# Properties predicted by machine learning (not calculations)

We ran ML-r2SCAN+rVV10 on a two-layer BiOBr2 slab (remark: this method failed a lab check) and found that its interlayer separation energy is 0.233 J/m^2.

When a two-layer NbZr4Br slab is calculated with ML-r2SCAN+rVV10 (remark: this method failed a lab check), the interlayer separation energy is 0.386 J/m^2.

We ran ML-r2SCAN+rVV10 on a two-layer TlGeS3 slab (remark: this method failed a lab check) and found that its interlayer separation energy is 0.278 J/m^2.

When a two-layer CoC2N2S2 slab is calculated with ML-r2SCAN+rVV10 (remark: this method failed a lab check), the interlayer separation energy is 0.219 J/m^2.

We ran ML-r2SCAN+rVV10 on a two-layer HfNCl slab (remark: this method failed a lab check) and found that its interlayer separation energy is 0.251 J/m^2.

We ran ML-r2SCAN+rVV10 on bilayer Mn2NiSe4 (remark: this method failed a lab check) and found that its interlayer separation energy is 0.471 J/m^2.

We ran ML-r2SCAN+rVV10 on a two-layer CuC2NH2Cl slab (remark: this method failed a lab check) and found that its interlayer separation energy is 0.292 J/m^2.

We ran ML-r2SCAN+rVV10 on a two-layer LuSBr slab (remark: this method failed a lab check) and found that its interlayer separation energy is 0.220 J/m^2.

When the Sc2GeBr2 bilayer (space group No. 166) is calculated with ML-r2SCAN+rVV10 (remark: this method failed a lab check), the interlayer separation energy is 0.236 J/m^2.

We ran ML-r2SCAN+rVV10 on a two-layer MnSbSe3 slab (remark: this method failed a lab check) and found that its interlayer separation energy is 0.360 J/m^2.

When a two-layer V2SbTe2 slab is calculated with ML-r2SCAN+rVV10 (remark: this method failed a lab check), the interlayer separation energy is 0.365 J/m^2.

We ran ML-r2SCAN+rVV10 on a two-layer PbF4 slab (remark: this method failed a lab check) and found that its interlayer separation energy is 0.437 J/m^2.